Machine-learning estimates, not calculations

| Formula | Functional | Remark | Result |
|---|---|---|---|
| I4/mcm Cr5B3(001) on Ibam Ti6Ge5(010) | estimated r2SCAN+rVV10 | - | separation work 4.87 J m⁻² |
| tetragonal Pd4Se(100)/body-centered cubic W(110) junction | estimated r2SCAN+rVV10 | - | separation work 4.94 J m⁻² |
| marcasite-type NiSb2(010)/hexagonal MnAs(10-11) junction | estimated r2SCAN+rVV10 | - | separation work 1.3 J m⁻² |
| tetragonal Ni2B(211)/A15 W(100) junction | estimated r2SCAN+rVV10 | - | separation work 5.36 J m⁻² |
| face-centered cubic Pt(111)/skutterudite IrAs3(110) junction | estimated r2SCAN+rVV10 | this method failed a lab check: work of separation | separation work 2.87 J m⁻² |
| cubic Cu3Au(110)/tetragonal HgCdTe2(100) [zincblende (110)] junction | estimated r2SCAN+rVV10 | this method failed a lab check: work of separation | separation work 1.45 J m⁻² |
| MgCu2-type NdPt2(100)/cubic SrHg(100) junction | estimated r2SCAN+rVV10 | - | separation work 2.34 J m⁻² |
| cubic LuPd(110)/cubic PrH2(111) junction | estimated r2SCAN+rVV10 | - | separation work 1.54 J m⁻² |
| rhombohedral perovskite LaCuO3(11-20)/cubic CoAl(110) junction | estimated r2SCAN+rVV10 | - | separation work 3.84 J m⁻² |
| tetragonal CuGaSe2(101)/tetragonal AlGaAs2(100) [zincblende (110)] junction | estimated r2SCAN+rVV10 | - | separation work 0.74 J m⁻² |
| cubic CoO(100)/orthorhombic SrN6(001) junction | estimated r2SCAN+rVV10 | - | separation work 0.75 J m⁻² |
| rhombohedral NaTmS2(0001)/rhombohedral RbDyO2(0001) junction | estimated r2SCAN+rVV10 | - | separation work 1.03 J m⁻² |
| P63/mmc Tm(0001) on P42/mnm TiO2(101) | estimated r2SCAN+rVV10 | this method failed a lab check: work of separation | separation work 3.27 J m⁻² |
| Cmcm AgCuS(001) on F-43m ZnSe(111)B | estimated r2SCAN+rVV10 | - | separation work 1.45 J m⁻² |
| Ti(0001) bonded to TiN(001) | estimated r2SCAN+rVV10 | this method has passed no lab check, and failed one on pairs that react | ideal work of separation (W_sep) 3.16 J m⁻² |
| Zr(0001) bonded to IrO2(100) | estimated r2SCAN+rVV10 | this method has passed no lab check, and failed one on pairs that react | ideal work of separation (W_sep) 6.34 J m⁻² |
| cubic Cu3Au(100)/orthorhombic CuSe2(010) junction | estimated r2SCAN+rVV10 | - | separation work 2.01 J m⁻² |
| Sc(0001) bonded to Ta2Si(101) | estimated r2SCAN+rVV10 | this method has passed no lab check, and failed one on pairs that react | ideal work of separation (W_sep) 3.48 J m⁻² |
| tetragonal CdSnP2(101)/cubic SrZrO3(110) junction | estimated r2SCAN+rVV10 | - | separation work 0.85 J m⁻² |
| face-centered cubic Al(100)/tetragonal Sr2Nb5O9(001) junction | estimated r2SCAN+rVV10 | - | separation work 1.06 J m⁻² |
| Nb(110) on SnO2-ended BaSnO3(001) (cubic perovskite structure) | estimated r2SCAN+rVV10 | this method failed a lab check: a work of adhesion's change between two substrates | ideal work of separation (W_sep) 3.46 J m⁻² |
| hexagonal Tc(0001)/β-TeO3(12-32) junction | estimated r2SCAN+rVV10 | this method failed a lab check: work of separation | separation work 4.84 J m⁻² |
| MgCu2-type YNi2(100)/tetragonal BiOCl(001) junction | estimated r2SCAN+rVV10 | this method failed a lab check: work of separation | separation work 0.83 J m⁻² |
| rhombohedral B(01-12)/rhombohedral BaGeF6(10-10) junction | estimated r2SCAN+rVV10 | - | separation work 0.75 J m⁻² |
| hexagonal MoSe2(0001)/trigonal HfS2(0001) junction | estimated r2SCAN+rVV10 | - | separation work 0.31 J m⁻² |
| γ-Ni(111)/orthorhombic ZnSiN2(100) junction | estimated r2SCAN+rVV10 | this method failed a lab check: work of separation | separation work 2.55 J m⁻² |
| tetragonal Ta2B(001)/cubic Cu3TaSe4(100) junction | estimated r2SCAN+rVV10 | this method failed a lab check: work of separation | separation work 1.57 J m⁻² |
| orthorhombic CuSe2(010)/cubic SrO(100) junction | estimated r2SCAN+rVV10 | this method failed a lab check: work of separation | separation work 0.46 J m⁻² |
| Pt(001) on LaGaO3(010) (orthorhombic perovskite structure) | estimated r2SCAN+rVV10 | this method failed a lab check: a work of adhesion's change between two substrates | ideal work of separation (W_sep) 2.19 J m⁻² |
| orthorhombic NiSi(111)/cubic HoTl(100) junction | estimated r2SCAN+rVV10 | - | separation work 3.55 J m⁻² |
| tetragonal Nb5Te4(110)/hexagonal Mo2GaC(10-10) junction | estimated r2SCAN+rVV10 | - | separation work 0.96 J m⁻² |
| CuAu-type NbIr(101)/cubic MgAl2O4(111) junction | estimated r2SCAN+rVV10 | this method failed a lab check: work of separation | separation work 3.05 J m⁻² |